trigonal Ir$_2$La$_3$Ba (P3m1) by ML-DFT-r2SCAN -> resistivity × MFP along the best axis 26 ×10⁻¹⁶ Ω m²
trigonal Cu$_3$Pd$_{12}$Ni (P3m1) by ML-DFT-r2SCAN -> resistivity × MFP along the best axis 8 ×10⁻¹⁶ Ω m²